A fitted model's guesses for real and hypothetical materials (not calculations).

Compound  Method  Remark  Electron Schottky barrier [eV]
ZnSe (111)A covered by Mg (0001)  ML-r²SCAN+rVV10 with HSE06 band edges  this method failed a lab check  0.78